Approximate values from a learned model for materials that may not exist (not calculations)

Compound	Symmetry	Functional	Absorption coefficient at 589 nm from direct transitions [per μm]
Na3Be2ZnP3	P-1	ML-r2SCAN shifted to the HSE06 gap	0.1